Machine-learning estimates, not calculations

{"formula": "MgO", "sg": "Fm-3m", "case": "P migration by the interstitial mechanism, rock-salt, charge +5", "xc": "ML-predicted DFT-r2SCAN", "migration barrier [eV]": 3.27}
{"formula": "garnet Y₃Al₅O₁₂", "sg": "Ia-3d", "case": "interstitial Hf (Hfᵢ) diffusion, charge state +2", "xc": "ML-DFT-r2SCAN", "migration barrier [eV]": 1.48}
{"formula": "diamond-cubic carbon", "sg": "Fd-3m", "case": "vacancy-assisted diffusion of substitutional Pt on C sites, charge state +2", "xc": "ML-DFT-HSE06", "migration barrier [eV]": 8.81}
{"formula": "GeO2", "sg": "P42/mnm", "case": "Co migration by the interstitial mechanism, rutile, charge +3", "xc": "ML-predicted DFT-r2SCAN", "migration barrier [eV]": 2.13}
{"formula": "wurtzite aluminum nitride", "sg": "P6₃mc", "case": "interstitial Mn (Mnᵢ) diffusion, charge state +3", "xc": "ML-DFT-HSE06", "migration barrier [eV]": 2.2}
{"formula": "3C-silicon carbide", "sg": "F-43m", "case": "vacancy-assisted diffusion of substitutional Ba on C sites, charge state 0", "xc": "estimated DFT-r2SCAN", "migration barrier [eV]": 5.12}
{"formula": "monoclinic hafnium dioxide", "sg": "P2₁/c", "case": "vacancy-assisted diffusion of substitutional S on O sites, charge state -2", "xc": "ML-estimated DFT-r2SCAN", "migration barrier [eV]": 3.39}
{"formula": "zinc-blende ZnSe", "sg": "F-43m", "case": "interstitial Ba (Baᵢ) diffusion, charge state +2", "xc": "ML-predicted DFT-r2SCAN", "migration barrier [eV]": 1.14}
{"formula": "α-quartz silicon dioxide", "sg": "P3₂21", "case": "interstitial B (Bᵢ) diffusion, charge state +1", "xc": "ML-DFT-r2SCAN", "migration barrier [eV]": 1.67}
{"formula": "monoclinic zirconium oxide", "sg": "P2₁/c", "case": "interstitial Bi (Biᵢ) diffusion, charge state +5", "xc": "ML-estimated DFT-r2SCAN", "migration barrier [eV]": 2.39}
{"formula": "Al2O3", "sg": "C2/m", "case": "Re migration by the interstitial mechanism, θ-phase, charge +1", "xc": "ML-estimated DFT-HSE06", "migration barrier [eV]": 1.06}
{"formula": "hexagonal lanthanum(III) oxide", "sg": "P-3m1", "case": "interstitial vanadium diffusion, charge state +3", "xc": "surrogate DFT-HSE06", "migration barrier [eV]": 1.56}
{"formula": "zinc-blende gallium antimonide", "sg": "F-43m", "case": "vacancy-assisted diffusion of substitutional Si on Ga sites, charge state +2", "xc": "ML-predicted DFT-r2SCAN", "migration barrier [eV]": 1.83}
{"formula": "bulk 2H-tungsten diselenide", "sg": "P6₃/mmc", "case": "interstitial Si (Siᵢ) diffusion, charge state +2", "xc": "surrogate DFT-r2SCAN", "migration barrier [eV]": 1.26}
{"formula": "diamond-cubic silicon", "sg": "Fd-3m", "case": "interstitial Mn (Mnᵢ) diffusion, charge state +3", "xc": "ML-DFT-HSE06", "migration barrier [eV]": 0.89}
{"formula": "orthorhombic nickel monosilicide", "sg": "Pnma", "case": "vacancy-assisted diffusion of substitutional Pt on Si sites", "xc": "estimated DFT-r2SCAN", "migration barrier [eV]": 1.92}
{"formula": "zinc-blende cadmium telluride", "sg": "F-43m", "case": "interstitial Mo (Moᵢ) diffusion, charge state +1", "xc": "surrogate DFT-r2SCAN", "migration barrier [eV]": 0.76}
{"formula": "zinc-blende boron arsenide", "sg": "F-43m", "case": "interstitial vanadium diffusion, charge state +4", "xc": "surrogate DFT-r2SCAN", "migration barrier [eV]": 2.5}
{"formula": "zinc-blende indium(III) phosphide", "sg": "F-43m", "case": "interstitial vanadium diffusion, charge state +1", "xc": "ML-estimated DFT-r2SCAN", "migration barrier [eV]": 1.01}
{"formula": "ordered ferroelectric HZO", "sg": "Pc", "case": "interstitial S (Sᵢ) diffusion, charge state 0", "xc": "estimated DFT-HSE06", "migration barrier [eV]": 0.94}
{"formula": "fluorite-type calcium fluoride", "sg": "Fm-3m", "case": "interstitial Sb (Sbᵢ) diffusion, charge state -1", "xc": "ML-predicted DFT-HSE06", "migration barrier [eV]": 0.7}
{"formula": "diamond-cubic germanium", "sg": "Fd-3m", "case": "vacancy-assisted diffusion of substitutional Sn on Ge sites, charge state -2", "xc": "estimated DFT-r2SCAN", "migration barrier [eV]": 1.17}
{"formula": "rhombohedral yttrium oxyfluoride", "sg": "R-3m", "case": "interstitial Na (Naᵢ) diffusion, charge state +1", "xc": "ML-DFT-HSE06", "migration barrier [eV]": 1.91}
{"formula": "GaN", "sg": "P63mc", "case": "Cd migration by the vacancy mechanism, wurtzite, on Ga's site, paired with a vacancy of Ga, charge -4", "xc": "estimated DFT-r2SCAN", "migration barrier [eV]": 2.2}
{"formula": "β-gallia", "sg": "C2/m", "case": "interstitial Ar (Arᵢ) diffusion, charge state +2", "xc": "ML-estimated DFT-r2SCAN", "migration barrier [eV]": 0.82}
{"formula": "rock-salt titanium monocarbide", "sg": "Fm-3m", "case": "interstitial He (Heᵢ) diffusion", "xc": "ML-estimated DFT-r2SCAN", "migration barrier [eV]": 1.37}
{"formula": "zircon-type hafnium orthosilicate", "sg": "I4₁/amd", "case": "vacancy-assisted diffusion of substitutional P on O sites, charge state +1", "xc": "estimated DFT-r2SCAN", "migration barrier [eV]": 2.43}
{"formula": "zinc-blende gallium(III) arsenide", "sg": "F-43m", "case": "interstitial Mg (Mgᵢ) diffusion, charge state 0", "xc": "estimated DFT-r2SCAN", "migration barrier [eV]": 1.16}
{"formula": "bixbyite indium sesquioxide", "sg": "Ia-3", "case": "interstitial P (Pᵢ) diffusion, charge state -1", "xc": "ML-DFT-HSE06", "migration barrier [eV]": 1.71}
{"formula": "zinc-blende ZnS", "sg": "F-43m", "case": "interstitial W (Wᵢ) diffusion, charge state +1", "xc": "ML-estimated DFT-HSE06", "migration barrier [eV]": 1.12}
{"formula": "YF3", "sg": "Pnma", "case": "N migration by the vacancy mechanism, orthorhombic, on F's site, paired with a vacancy of F, charge -1", "xc": "surrogate DFT-r2SCAN", "migration barrier [eV]": 0.91}
{"formula": "zinc-blende ZnTe", "sg": "F-43m", "case": "interstitial S (Sᵢ) diffusion, charge state -2", "xc": "surrogate DFT-HSE06", "migration barrier [eV]": 1.33}